Estimates from a network trained on simulations for real and hypothetical materials (not simulated directly):

1. SrRhGe (space group I41md), neutral Sr vacancy, Sr-rich: ML-r2SCAN formation energy E_f 3.42 eV